Predictions of a model fitted to DFT for materials that may not exist (not simulated directly)

1. MgxZn1−xO (x = 0.25)/In0.375Al0.1875Ga0.4375N heterojunction grown on Cd0.25Zn0.75O(0001): ML-HSE06 + SOC (remark: this method failed a lab check) valence-band edge of Mg0.25Zn0.75O above that of In0.375Al0.1875Ga0.4375N -0.30 eV
2. MgS1−xTex (x = 0.5)/InxAl1−xAs (x = 0.4375) heterojunction grown on InP(110): ML-HSE06 + SOC (remark: this method failed a lab check) valence-band edge of MgS0.5Te0.5 above that of In0.4375Al0.5625As -0.74 eV
3. In0.125Al0.3125Ga0.5625As/Si1−xGex (x = 0.75) heterojunction grown on Si(001): ML-HSE06 + SOC (remark: this method failed a lab check) valence-band edge of In0.125Al0.3125Ga0.5625As above that of Si0.25Ge0.75 -0.43 eV
4. Si1−xGex (x = 0.625)/Si0.0625Ge0.84375Sn0.09375 heterojunction grown on Si(001): ML-HSE06 + SOC (remark: this method failed a lab check) valence-band edge of Si0.375Ge0.625 above that of Si0.0625Ge0.84375Sn0.09375 -0.54 eV